* ScNi₆Cu₆ (P4/mmm): ML-DFT (r2SCAN) ħω_p (max) 4.2 eV